Estimated by a model fitted to DFT

monoclinic MoO2 (100)/orthorhombic IrGe (011) junction | ML-predicted r2SCAN+rVV10 | work of separation W_sep 1.11 J m-2
cubic VN (100)/CsCl-type NdZn (110) junction | ML-predicted r2SCAN+rVV10 | work of separation W_sep 1.96 J m-2
cubic YSe (100)/cubic Ir3Ge7 (100) junction | ML-predicted r2SCAN+rVV10 | work of separation W_sep 2.01 J m-2
hexagonal Re (10-10)/face-centered cubic Ag (100) junction | ML-predicted r2SCAN+rVV10 | work of separation W_sep 3.34 J m-2
B2 TbMg (100)/cubic Cu3NbS4 (110) junction | ML-predicted r2SCAN+rVV10 (remark: this method failed a lab check: work of separation) | work of separation W_sep 2.51 J m-2
hcp Os (10-11)/kesterite Cu2ZnSnS4 (100) junction | ML-predicted r2SCAN+rVV10 (remark: this method failed a lab check: work of separation) | work of separation W_sep 2.55 J m-2
Pnma Ir2Si(001) on Pnma CaTiO3(001) | ML-predicted r2SCAN+rVV10 (remark: this method failed a lab check: work of separation) | work of separation W_sep 1.88 J m-2
R-3m AgScO2(01-12) on I-42d SiO2(001) | ML-predicted r2SCAN+rVV10 | work of separation W_sep 2.31 J m-2
orthorhombic YGe (001)/orthorhombic BaCO3 (001) junction | ML-predicted r2SCAN+rVV10 (remark: this method failed a lab check: work of separation) | work of separation W_sep 1.08 J m-2
tetragonal Ta4N5 (100)/cubic KCl (100) junction | ML-predicted r2SCAN+rVV10 (remark: this method failed a lab check: work of separation) | work of separation W_sep 0.67 J m-2
AgMg (110) on a B-terminated AlB2 (0001) substrate | ML-predicted r2SCAN+rVV10 (remark: this method has passed no lab check, and failed one on pairs that react) | work of separation W_sep 2.43 J m-2
Ce (001) on a NbB (010) substrate | ML-predicted r2SCAN+rVV10 (remark: this method has passed no lab check, and failed one on pairs that react) | work of separation W_sep 3.52 J m-2
rock-salt TbAs (100)/trigonal BaMg2Sb2 (0001) junction | ML-predicted r2SCAN+rVV10 (remark: this method failed a lab check: work of separation) | work of separation W_sep 0.84 J m-2
I-42d ZnSnAs2(100) on Pm-3m BaSnO3(100) | ML-predicted r2SCAN+rVV10 | work of separation W_sep 1.27 J m-2
β-PbF2 (111)/rhombohedral Bi2Te2Se (0001) junction | ML-predicted r2SCAN+rVV10 | work of separation W_sep 0.32 J m-2
Fm-3m Au(111) on Fd-3m Ti2C(100) | ML-predicted r2SCAN+rVV10 | work of separation W_sep 2.75 J m-2
monoclinic SrBi2O4 (100)/CsCl-type TlCl (110) junction | ML-predicted r2SCAN+rVV10 | work of separation W_sep 0.34 J m-2
hexagonal Zr5Si3 (0001)/β-PbF2 (111) junction | ML-predicted r2SCAN+rVV10 (remark: this method failed a lab check: work of separation) | work of separation W_sep 1.82 J m-2
Pmmn Cu3Sn(021) on Fm-3m GeTe(111) | ML-predicted r2SCAN+rVV10 (remark: this method failed a lab check: work of separation) | work of separation W_sep 0.94 J m-2
P63/mmc NbSe2(0001) on Fm-3m Rb2PtCl6(111) | ML-predicted r2SCAN+rVV10 (remark: this method failed a lab check: work of separation) | work of separation W_sep 0.27 J m-2
I41/amd Sn(100) on I-42d AgAlSe2(101) | ML-predicted r2SCAN+rVV10 (remark: this method failed a lab check: work of separation) | work of separation W_sep 0.66 J m-2
cubic ZrRh3 (110)/C15 MgCu2 (110) junction | ML-predicted r2SCAN+rVV10 | work of separation W_sep 4.15 J m-2
cubic VN (100)/trigonal CaZn2As2 (10-11) junction | ML-predicted r2SCAN+rVV10 (remark: this method failed a lab check: work of separation) | work of separation W_sep 0.72 J m-2
monoclinic HfTe3 (001)/tetragonal Mo2B (211) junction | ML-predicted r2SCAN+rVV10 | work of separation W_sep 1.86 J m-2
trigonal Ti2O (0001)/tetragonal HgCdTe2 (100) [zincblende (110)] junction | ML-predicted r2SCAN+rVV10 (remark: this method failed a lab check: work of separation) | work of separation W_sep 2.4 J m-2
hexagonal BN (0001)/monoclinic HfSe3 (001) junction | ML-predicted r2SCAN+rVV10 | work of separation W_sep 0.3 J m-2
cubic AlSb (100)/tetragonal MgF2 (100) junction | ML-predicted r2SCAN+rVV10 | work of separation W_sep 0.38 J m-2
cubic YH2 (111)/β-TeO3 (0001) junction | ML-predicted r2SCAN+rVV10 (remark: this method failed a lab check: work of separation) | work of separation W_sep 6.32 J m-2
Ir (111) on a BaSO4 (100) substrate | ML-predicted r2SCAN+rVV10 (remark: this method failed a lab check: a work of adhesion's change between two substrates) | work of separation W_sep 0.57 J m-2
hexagonal PtSn (10-10)/tetragonal Nb3Si2 (100) junction | ML-predicted r2SCAN+rVV10 | work of separation W_sep 2.73 J m-2
cubic TaIr3 (111)/trigonal AlPO4 (0001) junction | ML-predicted r2SCAN+rVV10 (remark: this method failed a lab check: work of separation) | work of separation W_sep 1.94 J m-2
Pm-3m FeNi3(110) on P41212 TeO2(110) | ML-predicted r2SCAN+rVV10 (remark: this method failed a lab check: work of separation) | work of separation W_sep 2.27 J m-2